Learned estimates of DFT results for known or invented materials

1. amorphous Te$_{38}$Ge$_{37}$Ga$_{25}$: ML-r2SCAN with HSE06's shift (remark: a learned potential made the glass; this method failed a lab check) predicted Tauc gap 0.65 eV
2. amorphous SiO$_2$–TiO$_2$–Y$_2$O$_3$ (51.7 mol% SiO$_2$, 36 mol% TiO$_2$, 12.4 mol% Y$_2$O$_3$): ML-r²SCAN (remark: a learned potential made the glass) formation energy -3.16 eV/atom